1. Mo2S3 on AlGaAs2(001): ML-r2SCAN meta-GGA interface energy E_int 0.53 J/m2
2. C5H3AgO3 (P21/c): ML-HSE06 hybrid DFT predicted Eg 3.61 eV